Machine-learning estimates, not calculations

Calculations on ErAs (100) on TaNi2 (001) with surrogate r2SCAN+rVV10 yield an ideal work of separation (W_sep) of 2.51 J/m2.

Calculations on V2AlC (10-10) on Ta2O5 (110) with surrogate r2SCAN+rVV10 (remark: this method failed a lab check: work of separation) yield an ideal work of separation (W_sep) of 1.35 J/m2.

Calculations on Pd4Se (001) on CdO (100) with surrogate r2SCAN+rVV10 (remark: this method failed a lab check: work of separation) yield an ideal work of separation (W_sep) of 1.62 J/m2.

With surrogate r2SCAN+rVV10, we obtain for Mg3P2 (110) on Ag2SO4 (011) an ideal work of separation (W_sep) of 1.9 J/m2.

Calculations on PtSn (10-10) on CaMg2N2 (10-11) with surrogate r2SCAN+rVV10 (remark: this method failed a lab check: work of separation) yield an ideal work of separation (W_sep) of 1.46 J/m2.

Calculations on FePt (101) on W2C (010) with surrogate r2SCAN+rVV10 yield an ideal work of separation (W_sep) of 4.37 J/m2.

With surrogate r2SCAN+rVV10, we obtain for Pm-3m ThRh3(100) on Fddd InOF(101) (remark: this method failed a lab check: work of separation) an ideal work of separation (W_sep) of 2.06 J/m2.

Calculations on Sn (100) on PdSi (101) with surrogate r2SCAN+rVV10 yield an ideal work of separation (W_sep) of 1.61 J/m2.